Estimates from a network trained on simulations (not first-principles results)

Calculations on ScGe3N5 [P63/mmc] with ML-r2SCAN yield a me* of 0.36 m_0. Calculations on MgSn2F6 [P21/c] with ML-HSE06 yield an electronic contribution to the dielectric constant of 2.51. With ML-HSE06, we obtain for K4BaH6 [Cmcm] an estimated bandgap of 3.83 eV. With ML-r2SCAN with HSE06 band edges, we obtain for the Ge_i defect in GeP2Se6 [R3] (in the growth that favours it most) (remark: further charges may be stable) an E_form (EF at midgap) of 0.64 eV. Calculations on Na2TeO4 [Pbcn] with ML-r2SCANh yield a static εr of 7.9. With ML-r2SCAN+rVV10, we obtain for BaSe3S4 [P-1] a modulus of rigidity of 9.8 GPa. Calculations on amorphous As26Sb4Si5Se40S25 with ML-r2SCAN+D3 (remark: a learned potential made the glass) yield a ΔEf of -0.11 eV per atom. With ML-r2SCAN, we obtain for a dilute Cu solute in Mo [Im-3m] an impurity solution energy relative to its pure element of 1.12 eV. Calculations on a NaTaO3/BaZrxSn1−xO3 (x = 0.75) heterostructure, pseudomorphic on Sr0.5Pb0.5HfO3(001) with an ML model of a dielectric-dependent hybrid + SOC (remark: this method failed a lab check) yield a barrier height for electrons going from the first layer to the second layer of 1.51 eV. Calculations on InTiN [P4/nmm] with ML-r2SCAN yield an estimated bandgap of 0.00 eV. With ML-r2SCAN, we obtain for MgMnAg2S4 [I-42m] a ρ(300 K) of 97 μΩ cm. Calculations on amorphous As70Sc30 oxide with an ML model of a learned potential yield a dens. of 3.63 g/cm³. Calculations on a trigonal Ta2N(10-10)/hexagonal CdSe(11-20) junction with ML-r2SCAN+rVV10 (remark: this method failed a lab check) yield an interfacial work of separation of 1.85 J/m^2. Calculations on the (01-18) surface of SmHf2Pt9 [R-3m] with ML-r2SCAN yield an E_surf of 1.78 J/m^2. With ML-r2SCAN+rVV10, we obtain for a rhombohedral B6As(10-11)/orthorhombic VB(010) junction, lattice match 2 (remark: this method failed a lab check) an interfacial work of separation of 4.49 J/m^2. Calculations on RbNd2CuS4 [P-1] with ML-HSE06 yield an electronic contribution to the dielectric constant of 5.40.